Machine-learning estimates for known or invented materials (not first-principles results)

Calculations on Ca2Cd2LaO12RuSi2 [Ibca, No. 73] with ML-r²SCAN yield a tensile modulus of 150 GPa.

With ML-r²SCAN, we obtain for In2NiTe4 [P-3m1, No. 164] a tensile modulus of 33.7 GPa.